# ML estimates for possibly hypothetical materials

ML-r2SCAN gives Bi1 Ce1 Ge8 Hf6 O32 (space group I-4, #82) a bulk modulus of 212 GPa.
ML-r2SCAN+rVV10 predicts that In1 Se2 Te2 Tl1 Zn1 (space group P1, #1) has a bulk modulus of 33 GPa.
ML-r2SCAN predicts that B3 C2 N10 Na5 Ra4 (space group I-4m2, #119) has a bulk modulus of 53 GPa.
ML-r2SCAN+rVV10 predicts that C1 Mn5 P2 (space group C2/m, #12) has a bulk modulus of 114 GPa.